Calculated results with some random noise added

Compound, Case, Theory, Remark, Transition level above valence band (0/-1) [eV]
m-HfO2, F_i interstitial beside Si substituting for Hf, approximate HSE06, the host may rearrange around Si_Hf–F_i(0); Si_Hf–F_i can rearrange into a lower defect, 1.28